# Neural-network predictions for materials that may not exist (not calculations)

When barium palladium germanide (BaPd4Ge2) [I4/mcm] is calculated with ML-r²SCAN, the R at λ = 633 nm is 52.1 %.

When europium iridium carbide (Eu3IrC4) [C2/m] is calculated with ML-r2SCAN+rVV10, the unscreened intraband plasma energy is 1.36 eV.